crystal	method	remark	unrelaxed work of adhesion [J m⁻²]
crystalline Nb3HfC4 on amorphous Al2O3 with 2 O/nm² between them	ML-DFT-r2SCAN	a learned potential made the glass	2.8
crystalline HfMg on amorphous Al2O3	ML-DFT-r2SCAN	a learned potential made the glass	3.2
crystalline Au3W on amorphous Al2O3, with 4.5 interfacial O atoms per nm²	ML-DFT-r2SCAN	a learned potential made the glass	2.1
Au3Ag on amorphous SiO2	ML-DFT-r2SCAN	a learned potential made the glass	0.2
Ag3W on amorphous Al2O3	ML-DFT-r2SCAN	a learned potential made the glass	0.6
Sr3Ga on amorphous ZrO2	ML-DFT-r2SCAN	a learned potential made the glass	3.0
crystalline IrTc on amorphous Al2O3	ML-DFT-r2SCAN	a learned potential made the glass	1.8
GaPt on amorphous Al2O3 with 4.5 O/nm² between them	ML-DFT-r2SCAN	a learned potential made the glass	2.6